Estimated by a model fitted to DFT

| Formula | Theory | Work of separation [J/m²] |
|---|---|---|
| TiO$_2$ (101) (I4$_1$/amd)/Na$_2$Te (110) | surrogate r2SCAN+rVV10 | 0.7 |
| TiSi (001)/MgAg (110) | surrogate r2SCAN+rVV10 | 1.9 |